A machine-learned model estimated all of the following values to approximate the stated functional; they are not calculations or measurements. Some random noise has been added.

Density functional theory with estimated HSE06 puts the binding energy (drop in energy from two distant neutral defects to one neutral pair) for the nearest-neighbour configuration of interstitial Pt and Fe at an interstitial site in InP at 1.6 eV.
Based on estimated HSE06, the neutral complex binding energy for SnO2 (P42/mnm) containing a single W interstitial and an interstitial Pd atom as nearest neighbours is estimated at 1.4 eV.
In the case of Bi occupying one Sn site and an interstitial Na atom in adjacent positions in the litharge-type SnO lattice, the pairing energy (isolated neutral defects minus neutral pair, positive if bound) from estimated HSE06 is 0.1 eV.
The estimated HSE06 data give the binding energy (separated minus paired, all defects neutral) for a defect pair in hexagonal La2O3 with Hf at a site normally held by La next to Co at an interstitial site as about 1.5 eV.
For the pair binding energy of substitutional Br on the O site and interstitial F in adjacent positions in the anatase TiO2 lattice (remark: all defects neutral), estimated HSE06 yields 2.63 eV.
We consider the 1NN complex of As substituting for O with Bi at a site normally held by O in ZnO (P63mc) (remark: all defects neutral), for which the estimated HSE06 defect-pair binding energy is 1.2 eV.
